Estimated by a model fitted to DFT

## wurtzite BeO [P6₃mc], sodium dopant on a beryllium site next to a copper dopant on a beryllium site
ML-estimated DFT-HSE06 results
remark: shallow levels aren't counted
(2+/+) defect level below the bottom of the conduction band: 9.55 eV

## β-Ga₂O₃, lutetium dopant on a gallium site next to a copper dopant on a gallium site
ML-DFT-HSE06 results
association energy (energy released on pairing) for neutral defects: 0.15 eV

## hexagonal La₂O₃, cadmium dopant on a lanthanum site next to a beryllium dopant on a lanthanum site
surrogate DFT-HSE06 results
association energy (energy released on pairing) for Be(La) (q = +1) + Cd(La) (q = -1) → (Be(La)-Cd(La)) (q = 0): 0.67 eV

## h-BN [P63/mmc], C on B's site next to interstitial Na
ML-predicted DFT-HSE06 results
association energy (energy released on pairing) for C(B) (q = -1) + Naᵢ (q = -1) → (C(B)-Naᵢ) (q = -2): 1.72 eV

## alpha-quartz SiO2 [P3221], As on O's site next to Mg on Si's site
estimated DFT-HSE06 results
association energy (energy released on pairing) for As(O) (q = +1) + Mg(Si) (q = +1) → (As(O)-Mg(Si)) (q = +2): 6.63 eV

## tetragonal TiSrO₃ [I4/mcm], carbon dopant on an oxygen site next to a beryllium dopant on a strontium site
surrogate DFT-HSE06 results
remark: shallow levels aren't counted
(6+/4+) defect level above the top of the valence band: 1.78 eV

## monoclinic ordered Hf₀.₅Zr₀.₅O₂ [Pc], phosphorus dopant on an oxygen site next to a calcium dopant on a hafnium site, atomically ordered alloy
surrogate DFT-HSE06 results
association energy (energy released on pairing) for Ca(Hf) (q = -2) + P(O) (q = +7) → (Ca(Hf)-P(O)) (q = +5): 3.04 eV

## cubic In₂O₃, lithium dopant on an indium site next to a copper dopant on an indium site
ML-predicted DFT-HSE06 results
remark: shallow levels aren't counted
(+/0) defect level above the top of the valence band: 0.54 eV

## zinc-blende ZnSe, tantalum dopant on a zinc site next to an arsenic dopant on a zinc site
ML-DFT-HSE06 results
association energy (energy released on pairing) for As(Zn) (q = -1) + Ta(Zn) (q = +1) → (As(Zn)-Ta(Zn)) (q = 0): 0.73 eV

## zinc-blende SiGe [F-43m], Pd on Ge's site next to interstitial H, an ordered alloy
estimated DFT-HSE06 results
remark: shallow levels aren't counted
(+/0) defect level above the top of the valence band: 0.22 eV

## tetragonal HfSiO₄ [I4₁/amd], nickel at an interstitial site next to a scandium dopant on a hafnium site
estimated DFT-HSE06 results
remark: shallow levels aren't counted
(+/0) defect level above the top of the valence band: 2.99 eV

## alpha-Ge, substitutional indium dopant next to a substitutional iodine dopant
ML-predicted DFT-HSE06 results
association energy (energy released on pairing) for I(Ge) (q = +1) + In(Ge) (q = -1) → (I(Ge)-In(Ge)) (q = 0): 0.93 eV